Compound, Space group, Case, Method, Remark, (0/+1) defect level above the top of the valence band [eV]
Na3Ag3W2O6F6, R-3, point defect Ni_W, ML-HSE06, further charges may be stable, 0.55
HgZn3Te4, I-42m, point defect In_Zn, ML-r2SCAN+rVV10 with HSE06 band edges, further charges may be stable, 1.57
inverse spinel magnesium gallium oxide, P4122, vanadium substitutional on Mg, ML-HSE06, further charges may be stable, 3.86
scandium sesquioxide (Sc2O3), Ia-3, point defect Hf_Sc, ML-HSE06, further charges may be stable, 5.19
SrMg3SiN4, I41/a, point defect O_N, ML-r2SCAN with HSE06 band edges, further charges may be stable, 3.54
defect-spinel dialuminum trisulfide, -, point defect Cl_S, ML-r2SCAN with HSE06 band edges, further charges may be stable, 2.51
Zn4Cd16Te15O5, P-31m, Te on Cd's site, ML-r2SCAN+rVV10 with HSE06 band edges, further charges may be stable, 0.39
Zn2SiO4, Pnma, Sb on O's site, ML-r2SCAN with HSE06 band edges, further charges may be stable, 2.72
C13H15NO5S, P-1, interstitial O, ML-HSE06, further charges may be stable, 0.48
Ca4SiSn2Se2S5, C2/m, interstitial Sn, ML-r2SCAN with HSE06 band edges, further charges may be stable, 0.80
MgV2O6, C2/m, interstitial V, ML-DD-RSH-CAM, further charges may be stable, 3.22
zirconium(IV) oxide (ZrO2), P21/c, point defect F_O, ML-r2SCAN with HSE06 band edges, further charges may be stable, 4.94